# Neural-network predictions for known or invented materials (not first-principles results)

Q: What does ML-hybrid DFT (HSE06) give for the V_S defect in orthorhombic AuAlSeS [I2_12_12_1, #24] (remark: further charges may be stable)?
A: The acceptor level (-1/0) above Ev is 1.90 eV.